Task: estimate the ML-r2SCAN, quasi-harmonic to first order result for Hf8Sc3Ta5Al12 (P6mm).
Answer: mean linear thermal expansion at 300 K by r2SCAN 7.7 10⁻⁶/K

Q: What does ML-r²SCAN give for Al₉Ni₂Ba (#155)?
A: The plasma frequency is 3.16 eV.